Niobium substituting for zirconium (Nb_Zr) in trigonal Ba8Zr3Ta5Al2V3O37 [P-3m1, trigonal] was studied in ML-HSE06 (remark: further charges may be stable), where its ε(+/0) − Ev equals 3.3 eV.
Mn on Al's site in Al2SiO5 [P-1] was studied in ML-r2SCAN with HSE06 band edges (remark: further charges may be stable), where its ε(+/0) − Ev equals 2.4 eV.
Within ML-HSE06, cobalt substituting for gallium (Co_Ga) in triclinic InGa3O6 [P-1, triclinic] (remark: further charges may be stable) is found to have an ε(+/0) − Ev of 0.7 eV.
Nitrogen substituting for oxygen (N_O) in rhombohedral La3BiSn4O14 [R-3m, rhombohedral] was studied in ML-HSE06 (remark: further charges may be stable), where its ε(+/0) − Ev equals 0.9 eV.
Within ML-HSE06, carbon substituting for oxygen (C_O) in rhombohedral MgSn(BO3)2 [R-3, rhombohedral] (remark: further charges may be stable) is found to have an ε(+/0) − Ev of 3.0 eV.
Oxygen substituting for nitrogen (O_N) in triclinic C17H11N3 [P-1, triclinic] was studied in ML-r2SCAN with HSE06 band edges (remark: further charges may be stable), where its ε(+/0) − Ev equals 1.2 eV.
Bromine substituting for sulfur (Br_S) in monoclinic AgAuTeS3 [P21/m, monoclinic] was studied in ML-r2SCAN+rVV10 with HSE06 band edges (remark: further charges may be stable), where its ε(+/0) − Ev equals 0.3 eV.
Interstitial La in LaO(NO3) [Pmmn] was studied in ML-r2SCAN with HSE06 band edges (remark: further charges may be stable), where its ε(+/0) − Ev equals 3.1 eV.
Within ML-r2SCAN with HSE06 band edges, barium on the zinc site (Ba_Zn) in tetragonal BaZnAsF [P4/nmm, tetragonal] (remark: further charges may be stable) is found to have an ε(+/0) − Ev of 0.1 eV.
Magnesium substituting for copper (Mg_Cu) in hexagonal Tb3CuSiSe7 [P63, hexagonal] was studied in ML-r2SCAN with HSE06 band edges (remark: further charges may be stable; 4f levels left out), where its ε(+/0) − Ev equals 2.3 eV.
Molybdenum substituting for vanadium (Mo_V) in sulvanite-type copper vanadium selenide was studied in ML-r2SCAN with HSE06 band edges (remark: further charges may be stable), where its ε(+/0) − Ev equals 1.0 eV.
Within ML-r2SCAN+rVV10 with HSE06 band edges, tantalum substituting for molybdenum (Ta_Mo) in rhombohedral molybdenum ditelluride [R3m, rhombohedral] (remark: further charges may be stable) is found to have an ε(+/0) − Ev of 0.0 eV.
Oxygen substituting for nitrogen (O_N) in monoclinic Ga3AlN4 [Pm, monoclinic] was studied in ML-r2SCAN with HSE06 band edges (remark: further charges may be stable), where its ε(+/0) − Ev equals 3.7 eV.
Within ML-DD-RSH-CAM, zinc substituting for yttrium (Zn_Y) in monoclinic Y3ONS2 [C2/m, monoclinic] (remark: further charges may be stable) is found to have an ε(+/0) − Ev of 1.0 eV.
Within ML-DD-RSH-CAM, C on N's site in SrMg3SiN4 [I41/a] (remark: further charges may be stable) is found to have an ε(+/0) − Ev of 1.3 eV.
Nitrogen substituting for tellurium (N_Te) in cubic Mg3HgTe4 [P-43m, cubic] was studied in ML-HSE06 (remark: further charges may be stable), where its ε(+/0) − Ev equals 0.4 eV.